Estimates, from a fitted model

# ML-estimated elastic constant C13 [GPa]; ML-estimated bulk modulus [GPa]; ML-estimated enthalpy of formation [eV/atom]
TaB1.773Pd0.197 = 170, 291, -0.70
BeZn3O4 = 112, 157, -2.11
La1.86Ba0.14CuO4 = 96, 133, -2.93
Co2O3 = 167, 236, -1.27
V5SiP2 = 116, 191, -0.81
LaFeS3 = 54, 75, -1.56
LaAl4 = 49.5, 74, -0.39
F2 = 2.73, 4.01, -0.22